Estimates, from a fitted model

# ML-estimated band gap [eV]; ML-estimated formation enthalpy [eV/at.]; ML-estimated volume per atom [Å^3]; ML-estimated melting point [kelvin]
Ti0.99Mn0.01O2, 3.16 -3.3 10.6 2100
Rh0.335Co0.335Se2, 0.61 -0.39 19.3 1100
CsRu0.13W1.87S6, 1.25 -0.76 26 1000
Sc2Cd4S2Se5, 1.89 -1.2 25 1400
Cs2Zn3Te4, 2.71 -0.9 34 1200
Ag0.92Ba6Sn6.08S16, 1.75 -1.3 26 1200
Ba2BeP2, 1.32 -1.0 27 1600
Ba2TiTe4, 0.57 -1.5 36 1400
RbSmCdTe3, 1.75 -1.2 36 1300
FeLiSe2, 0.64 -0.76 22 1000
KCr2F7, 4.25 -3.1 13.5 1300
Zr0.4028Ti0.6042S2, 0.96 -1.6 21 1400
NaNb3(SeO6)2, 3.52 -2.1 14.1 1200
Ni3V3ClO10, 2.06 -1.9 12.2 1400
Mg0.98Ca0.02O, 7.69 -3.1 9.4 2800
GaSbS (Pbca), 1.53 -0.54 25 990
Zn2NBr0.9I0.1, 3.15 -0.63 18.4 1300
SnS1.1Se0.9 (P-3m1), 1.64 -0.48 24 940
Sr0.5Ba0.5Te (F-43m), 3.26 -2.0 39 1900
K2Cd(SiSe3)2 (Cc), 2.65 -0.9 28 960
Gd2Se2Te0.02O0.98 (Pnma), 2.17 -2.7 22 1900
MnAl3H3S6O20, 5.43 -1.9 11.8 890
BiIN0.1O0.9, 1.61 -0.9 25 840
CsAuS2, 2.00 -0.66 30 900